Learned estimates of DFT results for real and hypothetical materials:

- Ca6OF11 (Amm2): ML-r²SCAN+U predicted ∂Eg/∂(ln V) -0.75 eV
- tetragonal Li6SnBi2O10 (lithium tin bismuth oxide) (P43212, no. 96): ML-HSE predicted band gap in the presence of spin-orbit coupling 3.15 eV
- monoclinic Si16H12Cu2HgI4N2S (C2/c, no. 15): ML-r²SCAN+rVV10 ΔHf (incl. SOC) -0.16 eV per atom
- Cu3PSe3S (Cm): ML-r²SCAN with spin–orbit coupling r2SCAN-calculated gap including spin-orbit effects 0.42 eV
- orthorhombic CdCaSrSbAs (Cmc21, no. 36): ML-r²SCAN+rVV10 shifted to the HSE06 gap long-wavelength index of refraction 3.12
- orthorhombic Sr3Pd2Au2Ge4 (strontium palladium gold germanide) (Immm, no. 71): ML-r²SCAN ⟨ε2^inter⟩ (800–2500 nm) 25.8
- cubic intermetallic MgRhIrGa (F-43m, no. 216): ML-r²SCAN absorptive part of the interband relative permittivity at 1.25 eV 10.5
- cubic MgS2 (magnesium sulfide) (Pa-3, no. 205), S-site vacancy (VS), in the growth that favours it most: ML-r²SCAN with HSE06 band edges (remark: further charges may be stable) formation energy (charge -1, Fermi level at VBM) 4.12 eV
- non-crystalline ZnO-SnO2-Al2O3-MgO (molar ratio 40:28.9:11.1:20): ML-r²SCAN+rVV10 (remark: a learned potential made the glass) average bond length 1.986 Å
- tetragonal intermetallic TaW2Zn (P4/mmm, no. 123): ML-r²SCAN ρλ along the most favorable axis 10.8 ×10⁻¹⁶ Ω m²
- monoclinic ZrCoO4 (zirconium cobalt oxide) (P2/c, no. 13): ML-r²SCAN+U frequency of the highest phonon mode 771 1/cm
- Zr3Ta2Cr3Cd12Ru4 (P4/nbm): ML-GGA-PBEsol Young's modulus 131 GPa
- monoclinic intermetallic Sc2Zr4In3 (C2/m, no. 12): ML-r²SCAN R(550 nm) 53.7 %
- orthorhombic Zn2Be3TeSe4 (Imm2, no. 44): ML-r²SCAN+rVV10 dE_g/dP -28 meV/GPa
- tetragonal Al2AuAsSe2 (I-4m2, no. 119): ML-r²SCAN phonon contribution to the Helmholtz free energy (T = 50 K) 33.5 meV atom⁻¹
- tetragonal intermetallic Mg2InZn3Al4 (P-4m2, no. 115): ML-r²SCAN R(450 nm) 76.0 %
- trigonal GeSiN2 (P3m1, no. 156): ML-r²SCAN total IR intensity 4248 km/mol
- Ag3BiTe2O10 (I-4), Ag vacancy: ML-HSE (remark: further charges may be stable) (+/0) CTL below the CBM 1.39 eV
- Y3Ru2Al9 (Immm): ML-r²SCAN C33 194 GPa
- rhombohedral K3TeO3F3 (R3, no. 146): ML-r²SCAN frequency of the highest phonon mode 751 1/cm
- orthorhombic Pd2IrCo5Al6Ti4 (Ima2, no. 46): ML-r²SCAN opaque-surface solar absorptance α_sol 46.6 %
- monoclinic Ga8Ca9Ge6N22 (C2/m, no. 12): ML-r²SCAN m*_DOS (electrons) 0.28 m₀
- HfZr2Fe (Cmcm): ML-r²SCAN phonon contribution to the Helmholtz free energy (T = 50 K) 24.1 meV atom⁻¹
- tetragonal intermetallic Zn2HfPt2 (P4/mbm, no. 127): ML-r²SCAN absorptive part of the interband relative permittivity at 0.5 eV 52
- trigonal intermetallic La2Au4SnBi (P-3m1, no. 164): ML-r²SCAN (remark: probably metallic, and in good metals electrons carry most of the heat) κ_min 0.374 W/m·K
- LiSr2ReN4 (P21/m): ML-r²SCAN shifted to the HSE06 gap direct optical absorption onset E_onset at 10 μm⁻¹ 3.75 eV
- Tm3Ni2Ge4 (C2/m): ML-r²SCAN C12 83 GPa
- triclinic Lu3BO3S3 (P-1, no. 2): ML-r²SCAN C12 69 GPa
- monoclinic PmP2O6Br (C2/m, no. 12), at 300 K: ML-r²SCAN percentage of lattice thermal conductivity from wave-like tunnelling 12.4
- Hf6AsSn5 (Cmmm): ML-r²SCAN V/N 21.5 Å³ per atom
- Zr2Se (010) deposited on SmRh (110): ML-r²SCAN+rVV10 work function difference (Zr2Se minus SmRh) 0.26 eV
- Hf2As4Se9S3 (Cc): ML-r²SCAN universal anisotropy 1.96